# Neural-network predictions (not calculations)

When P4/mbm YB4(100) on R-3m Ba3V2O8(0001) is calculated with ML-r2SCAN+rVV10 (remark: this method failed a lab check), the work of separation is 1.5 J/m². When a film of tetragonal NbAs(001) on kesterite Cu₂ZnGeTe₄(001) is calculated with ML-r2SCAN+rVV10 (remark: this method failed a lab check), the work of separation is 2.8 J/m². We ran ML-r2SCAN+rVV10 on a film of fluorite-type NiSi₂(110) on PbFCl-type CaHBr(001) (remark: this method failed a lab check) and found that its work of separation is 0.2 J/m². When F-43m GaSb(110) on F-43m BeS(110) is calculated with ML-r2SCAN+rVV10 (remark: this method failed a lab check), the work of separation is 0.2 J/m².